Estimates, from a fitted model

Columns: ML-estimated mean atomic volume [Å³]; ML-estimated volume modulus [GPa]; ML-estimated formation enthalpy [eV per atom]; ML-estimated coefficient of thermal expansion [10⁻⁶/K]; ML-estimated Debye temperature Θ_D [K]
Pr2Ge0.1Si0.9TeO4, 16.56 105 -3.13 9.6 340
Mo1.29Pt1.71CoO6 (Cmmm, No. 65), 11.93 160 -1.33 8.6 350
CsRe3Se4Cl0.5Br1.5, 27.6 18.1 -0.71 23.1 130
Ba3YbB3S9, 23.3 39.3 -1.62 13.1 240
CsAs2I7, 41.5 10.9 -0.45 33.8 110
MgB4O7, 7.75 211 -2.84 6.2 1000
TbNi2Ge, 15.97 116 -0.67 12.9 310
Cs2FeGeO4, 19.59 47.4 -1.90 16.5 240